ML estimates for possibly hypothetical materials (not first-principles results)

compound  space group  case  method  remark  result
Sc2Pt3Sn  P-3m1  (10-10) surface  ML-DFT (r2SCAN)  -  WF 4.2 eV
Lu2O3 (10-11) surface  P-3m1  from the bulk band edges  ML-hybrid DFT (HSE06)  -  IP 6.9 eV
CuPd(110) on LaInO3(100) (orthorhombic perovskite structure)  -  -  ML-r²SCAN+rVV10  this method failed a lab check  work of separation W_sep 1.6 J/m^2
CsKGeF6  Pbcm  -  ML-hybrid DFT (HSE06)  -  clamped-ion dielectric permittivity ε(∞) 2.0
(ZnO)0.5(SnO2)0.35(ZrO2)0.15 glass  -  -  ML-r²SCAN+rVV10  a learned potential made the glass  ΔEf -2.0 eV/atom
CuGeAsP  P2/m  -  ML-r²SCAN+rVV10  -  incompressibility 76 GPa
La6Si30C56H8 glass (density 2.002 g/cm³)  -  -  ML-r²SCAN+rVV10  a learned potential made the glass  tensile modulus 123 GPa
TaN(10-10) [P-6m2]/half-Heusler YPtSb(100)  -  -  ML-r²SCAN+rVV10  this method failed a lab check  work of separation W_sep 1.4 J/m^2
tetragonal Ba2HfS4(001)/cubic SrSe(100) interface  -  -  ML-r²SCAN+rVV10 with HSE06 band edges  -  barrier height for holes going from Ba2HfS4 to SrSe -0.1 eV
Mg2PN3 (22-1) surface  C2/c  from the bulk band edges  ML-DFT (r2SCAN)  -  IP 4.8 eV
(Zr,Mo)Ox-inserted amorphous SiO2/HfO2 (inserted cations: 75% Zr, 25% Mo)  -  -  ML-DFT (r2SCAN)  a learned potential made the glass; this method failed a lab check; the HfO2 is largely crystalline  threshold voltage shift ΔVth -0.14 V
Mg2GeS4  Pnma  (100) surface  ML-DFT (r2SCAN)  -  IP 6.9 eV
MoNi3/β-Ga2O3(-201) stack  -  -  ML-DFT (r2SCAN)  -  γ_int 2.1 J/m^2
Sr3Ge4  Immm  Sr and Ge on each other's sites, charge: 0  ML-DFT (r2SCAN)  -  close anti-site pair energy 3.4 eV
Zn2Ge2SbP3  C2  interstitial H, in the growth that favours it most  ML-r²SCAN with HSE06 band edges  further charges may be stable  defect formation enthalpy with the Fermi energy at midgap 1.7 eV
MnRhZnSn  I-43m  -  ML-DFT (r2SCAN)  -  E_f -0.3 eV/atom
ZnSiO3  R3c  -  ML-DFT (r2SCAN)  -  elastic shear modulus 132 GPa
K3HTe2  P21/c  -  ML-r²SCAN+rVV10  -  E_f -0.9 eV/atom
Fe2Ni2Pt  Immm  -  ML-DFT (r2SCAN)  -  plasma frequency ωp 5.8 eV
Ba3Al4Cr2O12  P2  Mg_Al defect  ML-r²SCAN with HSE06 band edges  further charges may be stable  acceptor level (0/1-) above Ev 1.5 eV
β-AlGaO3/β-Ga1.25Al0.75O3 interface, strained to β-Al0.5In0.25Ga1.25O3 (−201)  -  -  an ML model of a dielectric-dependent hybrid+SOC  this method failed a lab check  barrier height for holes going from β-AlGaO3 to β-Al0.75Ga1.25O3 -0.1 eV
(La2O3)0.439(SiO2)0.561 glass  -  -  an ML model of a learned potential  -  ρ 5.0 g/cm³
body-centered cubic Li(110)/tetragonal ZnGeAs2(110)  -  -  ML-r²SCAN+rVV10 with HSE06 band edges  this method failed a lab check  n-type Schottky barrier height 0.3 eV
SrCa2  I4/mmm  -  ML-DFT (r2SCAN)  -  estimated band-gap energy 0.0 eV
glassy Al71Mg25As4  -  -  ML-r²SCAN with HSE06's shift  a learned potential made the glass; this method failed a lab check  estimated optical band gap (Tauc) 2.2 eV
(CH4)2ThW6(S2)6(S6)S2Br8Cl6  P-1  -  ML-HSE06+D3  -  estimated band-gap energy 2.7 eV
La2Zr2O7  C2/m  Nb_Zr defect, defect formation energy minimized over growth conditions  ML-r²SCAN with HSE06 band edges  further charges may be stable  defect formation enthalpy with the Fermi energy at midgap -0.4 eV
Hf5PdIn3  P63/mcm  -  ML-DFT (r2SCAN)  -  elastic shear modulus 55 GPa
CuZr on top of amorphous Al2O3  -  -  ML-DFT (r2SCAN)  a learned potential made the glass  work of separation with slabs frozen at the interface geometry 2.9 J/m^2
ErLaIr (121) surface  Imma  -  ML-DFT (r2SCAN)  -  WF 2.8 eV
Mg5Ni5Sb  P3m1  V_Ni^× defect, nickel-rich environment  ML-r²SCAN+rVV10  -  formation enthalpy 0.3 eV
hexagonal Ti(10-10)/chalcopyrite AgInTe2(001), coincidence cell 3  -  -  ML-r²SCAN+rVV10 with HSE06 band edges  this method failed a lab check  n-type Schottky barrier height 0.3 eV